{"formula": "yttrium palladium gallium germanide (Y₂PdGa₃Ge₄)", "sg": "P-4m2", "xc": "ML-r2SCAN", "unscreened plasma frequency [eV]": 4.5}
{"formula": "cesium potassium osmium oxide (Cs₂KOsO₆)", "sg": "Fmm2", "case": "interchange of one Cs atom and one K atom, charge: 0", "xc": "ML-r²SCAN+U", "defect formation energy E_form of a closely spaced antisite pair [eV]": 0.5}
{"formula": "CaTb₁₆As₂P₁₆Ru", "sg": "P4/mmm", "xc": "ML-PBEsol", "remark": "4f levels left out", "estimated band-gap energy [eV]": 0.0}
{"formula": "Ca(001) deposited on SiC(110) (zinc blende type)", "xc": "ML-r²SCAN+rVV10", "remark": "this method failed a lab check", "interface separation energy [J/m²]": 2.2}
{"formula": "P21/m V2O5(001) on I-42d AgGaTe2(103)", "xc": "ML-r²SCAN+rVV10 with HSE06 band edges", "valence band lineup (V₂O₅ measured from AgGaTe₂) [eV]": -2.5}
{"formula": "RaCaRhTaO6", "sg": "C2/m", "xc": "ML-r2SCAN", "shear modulus [GPa]": 78}
{"formula": "Zn5In2S8", "sg": "P2", "xc": "ML-r2SCAN", "K0 [GPa]": 57}
{"formula": "TiNi3Cr2", "sg": "P-3m1", "case": "(11-20) surface", "xc": "an ML model of the study of adsorption in HSE06 (starting from r²SCAN's structures)", "HSE06-calculated nitrogen adsorption energy ΔE_N [eV]": -1.7}
{"formula": "zinc manganese sulfide (ZnMn₂S₄)", "sg": "Fd-3m", "xc": "ML-PBEsol", "electron-phonon resistivity at 300 K [micro-ohm cm]": 87}
{"formula": "manganese fluoride (MnF₅)", "sg": "Pbcm", "xc": "ML-r²SCAN+U+rVV10", "hole effective mass [m₀]": 7}
{"formula": "CdHf5N6", "sg": "C2/m", "case": "(001) surface", "xc": "ML-r2SCAN", "surface energy per unit area [J/m²]": 1.1}
{"formula": "ordered ZnSiAs₁.₅P₀.₅", "sg": "C2", "case": "at 300 K", "xc": "ML-r2SCAN", "κL (isotopically pure) [W/(m·K)]": 22}
{"formula": "Al host with Sn solute at T = 450 K", "xc": "ML-r2SCAN", "Gibbs free energy of grain boundary segregation [eV]": -0.7}
{"formula": "AgNbO₃/KNbO₃ heterostructure on a (001) CaTiO₃ substrate", "xc": "an ML model of a dielectric-dependent hybrid + spin-orbit coupling", "remark": "this method failed a lab check", "conduction band lineup (KNbO₃ measured from AgNbO₃) [eV]": -0.1}
{"formula": "Sc-Ni-Sn compound ScNi₆Sn₄", "sg": "R-3m", "case": "(11-23) slab", "xc": "ML-r2SCAN", "vacuum work function [eV]": 4.3}
{"formula": "CrIn4Ni3Rh3F24", "sg": "P21/c", "xc": "ML-HSE06", "estimated band-gap energy [eV]": 1.7}
{"formula": "1L-TiS₃ contacted by Pb(111)", "xc": "ML-r²SCAN+rVV10 with HSE06 band edges", "remark": "this method failed a lab check", "electron Schottky barrier [eV]": 0.2}
{"formula": "a-Ga-La-Nb-O (cation ratio Ga:La:Nb = 38:36:26)", "xc": "ML-r²SCAN+rVV10", "remark": "a learned potential made the glass", "density ρ [g/cm^3]": 5.5}
{"formula": "amorphous Zr36Co55Ir9", "xc": "ML-r2SCAN", "remark": "a learned potential made the glass", "formation energy [eV/atom]": -0.2}
{"formula": "cobalt niobium selenide (CoNb₂Se₆)", "sg": "C2/m", "xc": "ML-r²SCAN+rVV10", "unscreened plasma frequency [eV]": 2.0}
{"formula": "Ru(0001) on Y2Si2O7(111) (thortveitite structure)", "xc": "ML-r²SCAN+rVV10 with HSE06 band edges", "electron Schottky barrier [eV]": 2.5}
{"formula": "amorphous Al48Hf40Zn12 oxide", "xc": "ML-r²SCAN+rVV10", "remark": "a learned potential made the glass", "formation energy [eV/atom]": -3.3}
{"formula": "strontium manganese oxide (Sr₂MnO₄)", "sg": "I4₁/amd", "case": "Oᵢ diffusion, ion charge: -2, path: the easiest", "xc": "ML-r²SCAN+U on a learned potential's paths", "diffusion energy barrier [eV]": 0.9}
{"formula": "Dy₄O₅S", "sg": "P-3m1", "xc": "ML-r²SCAN+U, with HSE06's ε∞", "static dielectric constant": 15}